Surrogate-model predictions for materials that may not exist.

We ran ML-HSE06 on Sc replacing Bi (Sc<sub>Bi</sub>) in orthorhombic Ca<sub>2</sub>BiVO<sub>6</sub> in Cmc2<sub>1</sub> (remark: further charges may be stable) and found that its donor level (+/0) above E<sub>v</sub> is 0.60 eV.
When Ti<sub>42</sub>Te<sub>49</sub>S<sub>9</sub> glass is calculated with ML-r2SCAN (remark: a learned potential made the glass), the static relative permittivity is 21.9.
When N5Li in P-62m is calculated with ML-r2SCAN, the compression modulus is 30.0 GPa.
We ran ML-r²SCAN with HSE06 band edges on C on O's site in BaSrZn2O2Se2 in P3m1 (in the growth that favours it most) (remark: further charges may be stable) and found that its formation energy with the Fermi level at midgap is 4.92 eV.
When the (211) face of cubic La<sub>3</sub>ZrO in Pm-3m is calculated with ML-r²SCAN+rVV10, the work function is 2.86 eV.
When Mo replacing Cr (MoCr) in orthorhombic LaCr<sub>2</sub>O<sub>6</sub>(IO<sub>3</sub>) in Pbcm is calculated with ML-DD-RSH-CAM (remark: further charges may be stable), the donor level (+/0) above E<sub>v</sub> is 2.75 eV.
We ran ML-r²SCAN+rVV10 on (GeO<sub>2</sub>)<sub>0.437</sub>(Nb<sub>2</sub>O<sub>5</sub>)<sub>0.149</sub>(ZrO<sub>2</sub>)<sub>0.241</sub>(TiO<sub>2</sub>)<sub>0.172</sub> glass (remark: a learned potential made the glass) and found that its energy of formation from the elements is -2.64 eV per atom.
When the N self-interstitial (N<sub>i</sub>) in monoclinic Ba<sub>3</sub>AlN<sub>3</sub> in P2<sub>1</sub>/c is calculated with ML-HSE06 (remark: further charges may be stable), the donor level (+/0) above E<sub>v</sub> is 0.84 eV.
We ran ML-r2SCAN on hexagonal InTe<sub>6</sub>As<sub>5</sub> in P6<sub>3</sub>mc (300 K) and found that its κ<sub>L</sub> (isotopically pure) is 0.88 W/(m·K).
We ran ML-r2SCAN on tetragonal Cs<sub>3</sub>Ni<sub>2</sub>Bi<sub>6</sub>Pd<sub>4</sub> in I4/mmm and found that its formation energy per atom is -0.30 eV per atom.
We ran ML-r²SCAN+rVV10 with HSE06 band edges on F replacing Se (FSe) in monoclinic Tl<sub>2</sub>LaNpSe<sub>4</sub> in P2/m (defect formation energy minimized over growth conditions) (remark: further charges may be stable) and found that its formation energy with the Fermi level at midgap is 1.40 eV.
We ran ML-HSE06 with spin–orbit coupling on the In<sub>0.125</sub>Ga<sub>0.875</sub>As<sub>0.8125</sub>P<sub>0.1875</sub>–AlAs heterointerface, (001) orientation, at the in-plane lattice constant of GaAs (remark: this method failed a lab check) and found that its electron barrier from In<sub>0.125</sub>Ga<sub>0.875</sub>As<sub>0.8125</sub>P<sub>0.1875</sub> into AlAs is 0.13 eV.